These calculated values have been blurred a little, so none is exact

cubic GaAs, beryllium–silicon defect pair (Be_Ga–Si_As); approximate HSE; E_bind for Be_Ga′ + Si_As′ -> (Be_Ga–Si_As)′′ (positive if bound) -0.36 eV
ordered Hf0.5Zr0.5O2 in Pc, magnesium–scandium defect pair (Mg_Hf–Sc_Hf), ordered alloy phase; approximate HSE (remark: the host may rearrange around Mg_Hf(0)); E_bind for Mg_Hf^{×} + Sc_Hf′ -> (Mg_Hf–Sc_Hf)′ (positive if bound) 0.99 eV
alpha-Al2O3, magnesium–vacancy defect pair (Mg_Al–V_Al); approximate HSE (remark: Mg_Al–v_Al(+1) can rearrange into a lower defect; the host may rearrange around Mg_Al–v_Al(+1); Mg_Al–v_Al can rearrange into a lower defect; v_Al(+2) can rearrange into a lower defect; the host may rearrange around v_Al(+2); v_Al can rearrange into a lower defect); E_bind for Mg_Al′ + V_Al^{••} -> (Mg_Al–V_Al)^{•} (positive if bound) 1.28 eV
2H-WSe2, chlorine–molybdenum defect pair (Cl_Se–Mo_W); approximate HSE; E_bind for Cl_Se^{×} + Mo_W^{×} -> (Cl_Se–Mo_W)^{×} (positive if bound) 0.27 eV
rhombohedral AlLaO3, nitrogen–hydrogen defect pair (N_O–H_i); approximate HSE; E_bind for N_O′ + H_i′ -> (N_O–H_i)′′ (positive if bound) -0.1 eV
monoclinic ZrO2 in P2_1/c, niobium–strontium defect pair (Nb_Zr–Sr_Zr); approximate HSE; E_bind for EF at the CBM (positive if bound) -0.22 eV
α-quartz SiO2 in P3_221, nitrogen–vacancy defect pair (N_O–V_O); approximate HSE (remark: N_O–v_O(+2) has rearranged away from the named sites); E_bind for N_O^{×} + V_O^{••} -> (N_O–V_O)^{••} (positive if bound) 1 eV
ZnGaInO4 in P2/m, vacancy–vacancy defect pair (V_In–V_O), ordered alloy phase; approximate HSE (remark: the host may rearrange around v_In–v_O(+2); a lower state of v_In–v_O(+2) may be missing; the host may rearrange around v_In(0)); E_bind for EF at the VBM (positive if bound) 1.23 eV
4H-SiC, nitrogen–oxygen defect pair (N_i–O_i); approximate HSE (remark: N_i–O_i can rearrange into a lower defect; N_i can rearrange into a lower defect); E_bind for N_i′ + O_i^{×} -> (N_i–O_i)′ (positive if bound) 1.69 eV
diamond (C), interstitial carbon (C_i); approximate HSE; charge-state transition level (0/-1) referenced to the VBM 4.19 eV
ordered zinc-blende In0.5Ga0.5As, W_i diffusion, charge state +2, unpaired electrons: 2; approximate HSE (remark: The search reached its limit of time before it had tried every likely hop, so a lower path is likelier than usual; If the spin changes on the way, to 4 unpaired electrons, the barrier in HSE06 could be as low as 0.90 eV); (0 0 1) in-plane migration barrier 1.01 eV
c-In2O3, carbon–tungsten defect pair (C_O–W_In); approximate HSE (remark: C_O–W_In(+6) has rearranged away from the named sites; the host may rearrange around C_O–W_In(+6); C_O–W_In(+6) may not be converged; the host may rearrange around C_O(+4); a level of C_O–W_In may be missing); E_bind for C_O^{••••} + W_In^{•••} + e⁻ -> (C_O–W_In)^{••••••} (positive if bound) -2.36 eV